Estimated by a model fitted to DFT

Compound; Method; Work of separation per unit area [J/m2]
Fd-3m ZnGa2O4(110) on F-43m AlSb(110); estimated r2SCAN+rVV10; 1.6